# Properties predicted by machine learning for materials that may not exist

ML-r²SCAN+rVV10 run on Ni2InSe2 (space group P63/mmc) finished: reflection dip wavelength λ_dip = 560 nm
ML-r2SCAN run on rubidium silver neptunium oxide (Rb2AgNp3O12) (space group R-3m) finished: spacing between the uppermost valence band and the next one of like spin = 0.142 eV